Machine-learning estimates, not calculations

4H-SiC, Te on C's site next to Ti on Si's site / ML-predicted HSE06 / pair binding energy (Te_C(+1) + Ti_Si(0) → Te_C–Ti_Si(+1)) 1.33 eV
α-quartz SiO2, As_O substitution next to an O_i interstitial / estimated HSE06 / binding energy of the complex formed via As_O(0) + O_i(0) → As_O–O_i(0) 3.85 eV
polar orthorhombic HfO2, W_Hf-Ni_i pair / ML-HSE06 (remark: shallow levels aren't counted) / location of ε(-2/-3) above the valence band edge 4.97 eV
rutile GeO2, Ti on Ge's site next to interstitial Ge / ML-predicted HSE06 / stabilization energy of the pair in Ti_Ge(0) + Ge_i(0) → Ti_Ge–Ge_i(0) 0.64 eV